## Nb3Se4 on AlGaAs2(001)
ML-r2SCAN with HSE06 band edges results
remark: this method failed a lab check
Schottky barrier height for electrons: 1.06 eV

## TaB/GaN(0001) Schottky junction
ML-r2SCAN with HSE06 band edges results
remark: this method failed a lab check
Schottky barrier height for electrons: 0.95 eV

## Sn on diamond(110)
ML-r2SCAN with HSE06 band edges results
remark: this method failed a lab check
Schottky barrier height for electrons: 4.20 eV

## ZrMo2/β-Ga2O3(001) Schottky junction
ML-r2SCAN with HSE06 band edges results
remark: this method failed a lab check
Schottky barrier height for electrons: 0.08 eV

## YAu/β-Ga2O3(-201) Schottky junction
ML-r2SCAN with HSE06 band edges results
remark: this method failed a lab check
Schottky barrier height for electrons: -0.28 eV

## ZrIr3/α-Ga2O3(0001) Schottky junction
ML-r2SCAN with HSE06 band edges results
remark: this method failed a lab check
Schottky barrier height for electrons: 0.60 eV

## TiPdGe/Si(001) Schottky junction, with interfacial C
ML-r2SCAN with HSE06 band edges results
remark: this method failed a lab check
Schottky barrier height for electrons: 0.44 eV

## ErAu/ZnTe(001) Schottky junction
ML-r2SCAN with HSE06 band edges results
remark: this method failed a lab check; 4f levels left out
Schottky barrier height for electrons: 0.74 eV

## V3Pd/β-Ga2O3(100) Schottky junction
ML-r2SCAN with HSE06 band edges results
remark: this method failed a lab check
Schottky barrier height for electrons: 0.23 eV

## Pt5Ga3/Si(110) Schottky junction, with interfacial Sb
ML-r2SCAN with HSE06 band edges results
remark: this method failed a lab check
Schottky barrier height for electrons: 0.51 eV

## TiP/Ge(111) Schottky junction
ML-r2SCAN with HSE06 band edges results
remark: this method failed a lab check
Schottky barrier height for electrons: 0.52 eV

## PdCu/InAlAs2(001) Schottky junction
ML-r2SCAN with HSE06 band edges results
remark: this method failed a lab check
Schottky barrier height for electrons: 0.61 eV

## Ti2N/3C-SiC(001) Schottky junction
ML-r2SCAN with HSE06 band edges results
remark: this method failed a lab check
Schottky barrier height for electrons: 0.37 eV

## Ti2AlC/Si(001) Schottky junction
ML-r2SCAN with HSE06 band edges results
remark: this method failed a lab check
Schottky barrier height for electrons: 0.30 eV

## V3Ir/c-BN(110) Schottky junction
ML-r2SCAN with HSE06 band edges results
remark: this method failed a lab check
Schottky barrier height for electrons: 3.01 eV

## HfGa2/diamond(110) Schottky junction
ML-r2SCAN with HSE06 band edges results
remark: this method failed a lab check
Schottky barrier height for electrons: 4.28 eV

## HfIn3 on Ge(001)
ML-r2SCAN with HSE06 band edges results
remark: this method failed a lab check
Schottky barrier height for electrons: 0.48 eV

## V3Sb/3C-SiC(001) Schottky junction
ML-r2SCAN with HSE06 band edges results
remark: this method failed a lab check
Schottky barrier height for electrons: 0.32 eV

## TiRh3/Si(110) Schottky junction
ML-r2SCAN with HSE06 band edges results
remark: this method failed a lab check
Schottky barrier height for electrons: 0.63 eV

## Sc5Sn3/H-terminated diamond(111) Schottky junction
ML-r2SCAN with HSE06 band edges results
remark: this method failed a lab check
Schottky barrier height for electrons: 4.55 eV

## Ru2B3/ZnS(110) Schottky junction
ML-r2SCAN with HSE06 band edges results
remark: this method failed a lab check
Schottky barrier height for electrons: 1.32 eV

## Lu3Si5/c-BN(001) Schottky junction
ML-r2SCAN with HSE06 band edges results
remark: this method failed a lab check
Schottky barrier height for electrons: 3.32 eV

## NiSi2/β-Ga2O3(100) Schottky junction
ML-r2SCAN with HSE06 band edges results
remark: this method failed a lab check
Schottky barrier height for electrons: 0.45 eV

## CuS2/GaP(001) Schottky junction
ML-r2SCAN with HSE06 band edges results
remark: this method failed a lab check
Schottky barrier height for electrons: 1.14 eV